Machine-learning estimates, not calculations

When Pnma Ca2GeO4(101) on Pmn21 Ag3PS4(100) is calculated with estimated r²SCAN+rVV10, the work of separation per unit area is 1.1 J m-2.

We ran estimated r²SCAN+rVV10 on R-3m LiPb(11-20) on Pm-3m K3AuO(100) (remark: this method failed a lab check: work of separation) and found that its work of separation per unit area is 0.5 J m-2.